# Values estimated by a neural network for possibly hypothetical materials

lithium uranium zirconium selenide Li2UZr2Se6 (C2/m, #12), (010) face / ML-DFT (PBEsol) / work function 4.12 eV
cerium cadmium antimonide Ce2CdSb4 (P-4m2, #115), (112) face / ML-r2SCAN+rVV10 / work function 4.12 eV
SmPdPt intermetallic (Pnma, #62), (100) face / ML-DFT (r2SCAN) / work function 2.83 eV
Hf2BeOs (Fm-3m), (110) surface / ML-DFT (r2SCAN) / work function 4.23 eV
lanthanum aluminum bromide La5Al4Br4 (I4/mcm, #140), (110) face / ML-r2SCAN+rVV10 / work function 2.94 eV
yttrium cobalt silicide Y3CoSi4 (P-62c, #190), (11-24) face / ML-DFT (r2SCAN) / work function 3.67 eV
Zr2TaRe3 (R-3m), (11-23) surface / ML-DFT (r2SCAN) / work function 4.05 eV
calcium sulfide Ca5S3 (P63/mcm, #193), (11-20) face / ML-DFT (r2SCAN) / work function 2.62 eV